ML-hybrid DFT (HSE06) predicts that a Ta antisite on the Cu site (Ta$_{\mathrm{Cu}}$) in CuTaS$_3$ (#62) (remark: further charges may be stable) has a (0/+1) donor level above the valence band of 0.99 eV.
ML-DFT (r2SCAN) predicts that GdCu$_2$O$_4$ (#15) has a bulk elastic modulus of 170 GPa.
ML-DFT (r2SCAN) predicts that the Ge_Be–Be_Ge double antisite in Cu$_{13}$Be$_3$Ge$_2$ (#28) (charge: 0) has a formation energy of a close antisite pair of 0.19 eV.
ML-r²SCAN+rVV10 gives TiN(001) (rock salt type) covered by Cu(111) (remark: this method failed a lab check) a work of separation W$_{sep}$ of 1.92 J/m^2.
ML-r²SCAN with HSE06 band edges gives a ScB$_2$/ZnO(10$\bar{1}$0) Schottky contact (remark: this method failed a lab check) an E$_c$ − E$_F$ at the interface of -0.11 eV.
ML-r²SCAN+rVV10 predicts that CuZn(110) on InTaO4(010) (wolframite structure) (remark: this method failed a lab check) has a work of separation W$_{sep}$ of 1.18 J/m^2.
ML-DFT (r2SCAN) gives KMgAsO$_4$ (#88) a bulk elastic modulus of 57 GPa.
an ML model of the study of a defect (r²SCAN+rVV10, against HSE06's band edges) gives V on W's site in WS2 (P63/mmc) (remark: further charges may be stable) a ΔE$_f$ of the defect at midgap under optimal growth conditions for its formation of -0.41 eV.